Cd3InMn4Zn4 in #115 by ML-r²SCAN => bandwidth of hyperbolic dispersion 0.000 eV
Au2CsO2Tl in #38 by ML-r2SCAN+rVV10 shifted to the HSE06 gap => theoretical maximum power conversion efficiency of a 0.5 μm thick solar cell from direct absorption 14.8 %
Cu5InLa in #79 by ML-r²SCAN => E_form (SOC) -0.16 eV atom⁻¹
Sr2Fe3Ge5 in Ibam by ML-r²SCAN => maximum spin moment within an atomic sphere 2.67 Bohr magnetons
AmCrO6Te in #163 by ML-r2SCAN+U and HSE06 => integrated intensity of the strongest infrared absorption band 2144 km/mol
B2CoGeO6 in #148 by ML-r2SCAN+U shifted to the HSE06 gap => theoretical maximum power conversion efficiency of a 0.5 μm thick solar cell from direct absorption 0.1 %
In14Ni7S30 in P1, at 300 K by ML-r²SCAN => heat-capacity-weighted relative anharmonic linewidth (% of phonon frequency) 2.68
La(111) bonded to Ga2O3(0001) (corundum structure) by ML-r2SCAN+rVV10 (remark: this method failed a lab check) => metal–substrate work of adhesion W_a (not exceeding 2σ_metal) 1.89 J m-2